Estimates from a network trained on simulations for possibly hypothetical materials (not simulated directly).

Crystal & Space group & Theory & Remark & Result \\
\hline
amorphous Ti-Si-Sc-O (cation ratio Ti:Si:Sc = 49:34:17) & - & ML-r2SCAN meta-GGA & a learned potential made the glass & formation energy -3.04 eV/atom \\
amorphous SiB$_{1.081}$C$_{0.622}$ (2.551 g/cc) & - & ML-r2SCAN+rVV10 & a learned potential made the glass & formation energy 0.27 eV/atom \\
La$_{2}$ScNb$_{3}$In$_{8}$Cu$_{13}$ & P1, #1 & ML-r2SCAN meta-GGA & - & plasma frequency 2.24 eV \\
R-3c Zr3O(0001) on R-3m RbLaS2(0001) & - & ML-r2SCAN+rVV10 with HSE06 band edges & this method failed a lab check & electron barrier 3.06 eV \\